Output of a DFT surrogate for possibly hypothetical materials

We ran ML-DFT-r2SCAN on ZnCuIn in P-62m, No. 189 and found that its Young's modulus E is 85 GPa.